Estimates, from a fitted model

Table. ML-estimated thermal conductivity [W/(m K)].
GePdS₄ | 15.2
sodium lanthanum chloride (NaLaCl₄) (P1̄, triclinic) | 1.25
mercury erbium silver selenide (HgErAgSe₃) | 0.54
Cu₀.₅₅In₀.₀₅I₀.₀₂₄Te₀.₃₇₆ (P6₃/mmc, hexagonal) | 0.96
titanium manganese nickel oxide (Ti₆Mn₃Ni₂O₁₇) | 3.02
ordered FeSe₀.₇₅S₀.₂₅ | 3.65
SrAgB5O9 | 2.03
Fe₂H₂MnO₇Sr | 2.42
I-4 Ba(GaTe2)2 | 1.08
Ge₂Nd₂Se₇ | 0.84
niobium cobalt selenide (Nb₂CoSe₆) | 3.94
Cu₀.₇₅Rb₀.₂CrTe₁.₉₆S₀.₀₄ | 1.04
barium arsenide (BaAs₃) | 1.09
Fe7SO13 | 6.1
K3ZrP5S13 | 1.03
OSbSe₂Y | 1.65